aktashite (Hg₃Cu₆As₄S₁₂), Li_Hg
functional: ML-hybrid DFT (HSE06)
remark: further charges may be stable
(0/-) CTL above the VBM: 0.05 eV

ZnCr₆Fe in C2/m, no. 12
functional: ML-DFT (r2SCAN)
Drude plasma frequency: 1.57 eV